{"compound": "ZnAl2GeAs4", "space_group": "Pmna", "method": "ML-r2SCAN+rVV10", "remark": "without LO-TO splitting", "ω_max(Γ) [cm-1]": 373}
{"compound": "amorphous zinc tungsten oxide (W/(Zn+W) = 0.32)", "method": "ML-r2SCAN", "remark": "a learned potential made the glass", "static k value": 12.4}
{"compound": "Ca4As2O", "space_group": "I4/mmm", "system": "antisite oxygen on the arsenic sublattice", "method": "ML-HSE06", "remark": "further charges may be stable", "charge-state transition level (0/−) referenced to the VBM [eV]": 1.94}
{"compound": "Cs2AgGaF6", "space_group": "R-3m", "system": "calculated at 300 K", "method": "ML-r2SCAN+U", "lattice contribution to thermal conductivity in the isotopically pure limit [W/mK]": 0.72}
{"compound": "vanadium pentoxide (001) grown on argon(111), lattice match 2", "method": "ML-r2SCAN+rVV10 with HSE06 band edges", "barrier height for holes going from V2O5 to Ar [eV]": 1.12}
{"compound": "Nb3Be/amorphous hafnium oxide gate stack", "method": "ML-r2SCAN", "remark": "a learned potential made the glass; this method failed a lab check", "WF_eff [eV]": 3.75}
{"compound": "LiAlB14", "space_group": "Imma", "method": "ML-r2SCAN", "ΔEf [eV per atom]": -0.13}
{"compound": "LiSr2BiSe", "space_group": "P21/m", "system": "F on Se's site, in the growth that favours it most", "method": "ML-r2SCAN+rVV10 with HSE06 band edges", "remark": "further charges may be stable", "formation energy (EF = Eg/2) [eV]": 0.96}
{"compound": "Tl2TeO2", "space_group": "Cmc2_1", "method": "ML-r2SCAN+rVV10", "remark": "without LO-TO splitting", "ω_max(Γ) [cm-1]": 567}
{"compound": "MnNi3Al4", "space_group": "P4/mmm", "method": "ML-r2SCAN", "G [GPa]": 78}
{"compound": "monolayer WSe2 on Pt3Sn(111)", "method": "ML-r2SCAN+rVV10 with HSE06 band edges", "remark": "this method failed a lab check", "n-type Schottky barrier height [eV]": 0.97}
{"compound": "monolayer zirconium nitride chloride on a tantalum(111) electrode", "method": "ML-r2SCAN+rVV10", "unrelaxed work of adhesion [J/m²]": 0.99}